Output of a DFT surrogate for known or invented materials:

[ML-r²SCAN with hybrid band edges] amorphous N0.7Si0.3O1.65 on 4H-SiC (remark: a learned potential made the glass; this method failed a lab check): electron barrier = 2.06 eV
[ML-r²SCAN+rVV10] orthorhombic SiI2Cl(210) surface (space group Pnma): ionization potential = 6.66 eV
[ML-r²SCAN with HSE06's shift] amorphous Ge–Si–B–S (51 at.% Ge, 19 at.% Si, 15 at.% B and 15 at.% S) (remark: a learned potential made the glass; this method failed a lab check): estimated Tauc gap = 0.91 eV
[ML-r²SCAN] orthorhombic Nb2Zn3Ga3B4(010) surface (space group Cmcm): surface energy = 0.85 J/m2
[ML-r²SCAN] AgBiCdF6 (space group P-6): estimated band gap = 3.49 eV
[ML-r²SCAN] amorphous Si0.5Ta0.43Zr0.07Ox (remark: a learned potential made the glass): static dielectric constant = 9.0
[ML-r²SCAN] cubic YPd2Pb(111) surface (space group Fm-3m): surface energy = 1.13 J/m2
[ML-r²SCAN] monoclinic BiSnF5 (space group C2/m), neutral V_{F}, F-rich chemical potentials: formation energy = 4.50 eV